Estimates, from a fitted model

For each compound: ML-estimated Debye temperature [K]; ML-estimated thermal conductivity [W/(m K)]
Er$_{13}$Br$_{41}$ 138 1.27
PdGa$_2$ 247 54
LuAuNi4 312 24.0
LaOs$_2$Bi$_2$ 174 5.3
HfIr$_2$ (Fd$\bar{3}$m) 289 11.3
LuCu$_4$Sb 266 28.2
Ba5Sb4 159 0.75
CuPd$_2$ 293 88
CdZn$_3$N 285 17.2
Cd3Se2 173 0.86
EuIr$_2$ 216 11.0
Rh$_5$GeSn$_2$ 297 8.8
AlC$_3$Mo$_2$Nb$_2$ 554 19.3
TaTcAl 398 13.3
Lu$_{0.86}$Sc$_{0.14}$MnSi 350 3.22
Rh$_{0.85}$Ta$_2$O$_{0.32}$S$_{3.68}$ 263 3.31
Ce3ZnBi5 164 1.91
Ba$_8$Pd$_{6.48}$GaGe$_{38.52}$ 245 6.5
Sr$_2$CuH$_2$ 255 25.5
Nb$_{0.25}$Mn$_{2.75}$ 432 6.7
TiAlPd$_2$ 256 8.8
Mo3Co0.8Rh0.2 402 14.1
InNi3C 324 16.0
YbSn$_{12}$TlPd$_7$ 216 13.8